1. amorphous HfO2 covered by IrTa: ML-r2SCAN meta-GGA (remark: a learned potential made the glass; this method failed a lab check) effective gate work function φ_m,eff 3.97 eV
2. Mo3Ni on amorphous ZrO2 with 4.5 O/nm² between them: ML-r2SCAN meta-GGA (remark: a learned potential made the glass; this method failed a lab check) effective gate work function φ_m,eff 4.34 eV
3. amorphous HfSiO4 covered by crystalline Nb3VN4: ML-r2SCAN meta-GGA (remark: a learned potential made the glass; this method failed a lab check) effective gate work function φ_m,eff 4.04 eV
4. PdAg3 on amorphous HfO2: ML-r2SCAN meta-GGA (remark: a learned potential made the glass; this method failed a lab check) effective gate work function φ_m,eff 4.31 eV
5. amorphous ZrO2 covered by PtSi3: ML-r2SCAN meta-GGA (remark: a learned potential made the glass; this method failed a lab check) effective gate work function φ_m,eff 3.87 eV
6. amorphous HfO2 covered by Zn3Mo: ML-r2SCAN meta-GGA (remark: a learned potential made the glass; this method failed a lab check) effective gate work function φ_m,eff 3.81 eV
7. amorphous Al2O3 covered by crystalline W3YC4, with 2 interfacial O atoms per nm²: ML-r2SCAN meta-GGA (remark: a learned potential made the glass; this method failed a lab check) effective gate work function φ_m,eff 4.26 eV
8. amorphous ZrO2 covered by largely disordered CrHf, with 2 interfacial O atoms per nm²: ML-r2SCAN meta-GGA (remark: a learned potential made the glass; this method failed a lab check) effective gate work function φ_m,eff 3.52 eV
9. AgCu on amorphous Al2O3: ML-r2SCAN meta-GGA (remark: a learned potential made the glass; this method failed a lab check) effective gate work function φ_m,eff 4.06 eV
10. amorphous HfSiO4 covered by CrZr: ML-r2SCAN meta-GGA (remark: a learned potential made the glass; this method failed a lab check) effective gate work function φ_m,eff 3.89 eV
11. amorphous ZrO2 covered by MoLa: ML-r2SCAN meta-GGA (remark: a learned potential made the glass; this method failed a lab check) effective gate work function φ_m,eff 3.57 eV
12. amorphous HfO2 covered by crystalline PdW, with 2 interfacial O atoms per nm²: ML-r2SCAN meta-GGA (remark: a learned potential made the glass; this method failed a lab check) effective gate work function φ_m,eff 4.49 eV
13. amorphous ZrO2 covered by SrSi3: ML-r2SCAN meta-GGA (remark: a learned potential made the glass; this method failed a lab check) effective gate work function φ_m,eff 3.57 eV
14. amorphous Al2O3 covered by W3Au, with 7 interfacial O atoms per nm²: ML-r2SCAN meta-GGA (remark: a learned potential made the glass; this method failed a lab check) effective gate work function φ_m,eff 5.29 eV
15. amorphous ZrO2 covered by crystalline Zn3Sn: ML-r2SCAN meta-GGA (remark: a learned potential made the glass; this method failed a lab check) effective gate work function φ_m,eff 4.01 eV
16. amorphous HfO2 covered by HfY: ML-r2SCAN meta-GGA (remark: a learned potential made the glass; this method failed a lab check) effective gate work function φ_m,eff 3.31 eV
17. amorphous Al2O3 covered by crystalline Ta3WN4, with 7 interfacial O atoms per nm²: ML-r2SCAN meta-GGA (remark: a learned potential made the glass; this method failed a lab check) effective gate work function φ_m,eff 5.71 eV
18. crystalline WYN2 on amorphous ZrO2: ML-r2SCAN meta-GGA (remark: a learned potential made the glass; this method failed a lab check) effective gate work function φ_m,eff 3.63 eV
19. crystalline Co3Pd on amorphous ZrO2 with 7 O/nm² between them: ML-r2SCAN meta-GGA (remark: a learned potential made the glass; this method failed a lab check) effective gate work function φ_m,eff 5.48 eV
20. amorphous SiO2 covered by crystalline ZrMoC2: ML-r2SCAN meta-GGA (remark: a learned potential made the glass; this method failed a lab check) effective gate work function φ_m,eff 3.91 eV
21. amorphous SiO2 covered by Sr3Ta: ML-r2SCAN meta-GGA (remark: a learned potential made the glass; this method failed a lab check) effective gate work function φ_m,eff 2.88 eV
22. amorphous ZrO2 covered by Ti3Pd, with 2 interfacial O atoms per nm²: ML-r2SCAN meta-GGA (remark: a learned potential made the glass; this method failed a lab check) effective gate work function φ_m,eff 3.68 eV
23. Ta3Tc on amorphous HfO2 with 4.5 O/nm² between them: ML-r2SCAN meta-GGA (remark: a learned potential made the glass; this method failed a lab check) effective gate work function φ_m,eff 3.99 eV
24. amorphous Al2O3 covered by OsCa, with 2 interfacial O atoms per nm²: ML-r2SCAN meta-GGA (remark: a learned potential made the glass; this method failed a lab check) effective gate work function φ_m,eff 3.26 eV
25. amorphous HfSiO4 covered by crystalline TlTi, with 7 interfacial O atoms per nm²: ML-r2SCAN meta-GGA (remark: a learned potential made the glass; this method failed a lab check) effective gate work function φ_m,eff 4.40 eV
26. W3Cu on amorphous Al2O3: ML-r2SCAN meta-GGA (remark: a learned potential made the glass; this method failed a lab check) effective gate work function φ_m,eff 4.07 eV
27. amorphous SiO2 covered by W3La: ML-r2SCAN meta-GGA (remark: a learned potential made the glass; this method failed a lab check) effective gate work function φ_m,eff 3.24 eV
28. amorphous SiO2 covered by BeIn: ML-r2SCAN meta-GGA (remark: a learned potential made the glass; this method failed a lab check) effective gate work function φ_m,eff 3.98 eV
29. amorphous HfO2 covered by Cd3Ti: ML-r2SCAN meta-GGA (remark: a learned potential made the glass; this method failed a lab check) effective gate work function φ_m,eff 3.60 eV
30. amorphous ZrO2 covered by largely disordered Os3Zr: ML-r2SCAN meta-GGA (remark: a learned potential made the glass; this method failed a lab check) effective gate work function φ_m,eff 4.07 eV
31. amorphous HfO2 covered by GaPt: ML-r2SCAN meta-GGA (remark: a learned potential made the glass; this method failed a lab check) effective gate work function φ_m,eff 4.17 eV
32. amorphous Al2O3 covered by crystalline TaHf, with 4.5 interfacial O atoms per nm²: ML-r2SCAN meta-GGA (remark: a learned potential made the glass; this method failed a lab check) effective gate work function φ_m,eff 3.70 eV